Compound & Method & Remark & Effective work function [eV] \\
\hline
film of OsTi on a-HfSiO4 & ML-DFT (r2SCAN) & a learned potential made the glass; this method failed a lab check & 4.1 \\
film of crystalline MoW on a-HfO2 & ML-DFT (r2SCAN) & a learned potential made the glass; this method failed a lab check & 3.9 \\
film of crystalline CrW on a-ZrO2 & ML-DFT (r2SCAN) & a learned potential made the glass; this method failed a lab check & 3.9 \\
film of W3Hf on a-HfO2 & ML-DFT (r2SCAN) & a learned potential made the glass; this method failed a lab check & 3.7 \\
film of Ba3Si on a-HfSiO4 & ML-DFT (r2SCAN) & a learned potential made the glass; this method failed a lab check & 3.6 \\
film of SrNi on a-Al2O3 & ML-DFT (r2SCAN) & a learned potential made the glass; this method failed a lab check & 3.3 \\
film of Cd3Nb on a-HfO2 & ML-DFT (r2SCAN) & a learned potential made the glass; this method failed a lab check & 3.8 \\
crystalline AgHf on amorphous ZrO2 & ML-DFT (r2SCAN) & a learned potential made the glass; this method failed a lab check & 3.6 \\
film of Ti3Zn on a-SiO2 & ML-DFT (r2SCAN) & a learned potential made the glass; this method failed a lab check & 3.9 \\
film of crystalline Mo3Ti on a-SiO2 & ML-DFT (r2SCAN) & a learned potential made the glass; this method failed a lab check & 4.1 \\
film of NiPb on a-HfSiO4, interfacial oxygen 4.5 nm⁻² & ML-DFT (r2SCAN) & a learned potential made the glass; this method failed a lab check & 4.9 \\
film of GaHf on a-HfO2 & ML-DFT (r2SCAN) & a learned potential made the glass; this method failed a lab check & 3.6 \\
film of crystalline Nb3Zr on a-Al2O3 & ML-DFT (r2SCAN) & a learned potential made the glass; this method failed a lab check & 3.8 \\
film of BiNb on a-Al2O3 & ML-DFT (r2SCAN) & a learned potential made the glass; this method failed a lab check & 4.4 \\
film of crystalline Cr3NiC4 on a-ZrO2 & ML-DFT (r2SCAN) & a learned potential made the glass; this method failed a lab check & 4.2 \\
film of largely disordered PbTi on a-HfO2 & ML-DFT (r2SCAN) & a learned potential made the glass; this method failed a lab check & 3.7 \\
TiSi3 on amorphous HfSiO4 & ML-DFT (r2SCAN) & a learned potential made the glass; this method failed a lab check & 4.3 \\
crystalline NiW on amorphous Al2O3 & ML-DFT (r2SCAN) & a learned potential made the glass; this method failed a lab check & 4.4 \\
film of crystalline Re3Zn on a-HfO2 & ML-DFT (r2SCAN) & a learned potential made the glass; this method failed a lab check & 4.3 \\
film of CaIn on a-HfO2 & ML-DFT (r2SCAN) & a learned potential made the glass; this method failed a lab check & 3.3 \\
film of ZrRh on a-Al2O3 & ML-DFT (r2SCAN) & a learned potential made the glass; this method failed a lab check & 3.9 \\
film of Sc3Hf on a-HfSiO4 & ML-DFT (r2SCAN) & a learned potential made the glass; this method failed a lab check & 3.7 \\
film of crystalline Ta3NbC4 on a-ZrO2, interfacial oxygen 7 nm⁻² & ML-DFT (r2SCAN) & a learned potential made the glass; this method failed a lab check & 3.9 \\
largely disordered Lu on amorphous ZrO2 & ML-DFT (r2SCAN) & a learned potential made the glass; this method failed a lab check & 3.5 \\
film of AlSn on a-HfO2 & ML-DFT (r2SCAN) & a learned potential made the glass; this method failed a lab check & 3.6 \\
film of crystalline TaAlN2 on a-Al2O3 & ML-DFT (r2SCAN) & a learned potential made the glass; this method failed a lab check & 4.0 \\
Ca3Pb on amorphous SiO2 & ML-DFT (r2SCAN) & a learned potential made the glass; this method failed a lab check & 2.9 \\
film of NbOs on a-Al2O3 & ML-DFT (r2SCAN) & a learned potential made the glass; this method failed a lab check & 4.0 \\
GaPt on amorphous HfO2 & ML-DFT (r2SCAN) & a learned potential made the glass; this method failed a lab check & 4.2 \\
film of Re3Y on a-ZrO2 & ML-DFT (r2SCAN) & a learned potential made the glass; this method failed a lab check & 3.6 \\
film of Pt3W on a-ZrO2 & ML-DFT (r2SCAN) & a learned potential made the glass; this method failed a lab check & 4.7 \\
Au3La on amorphous ZrO2 & ML-DFT (r2SCAN) & a learned potential made the glass; this method failed a lab check & 3.8 \\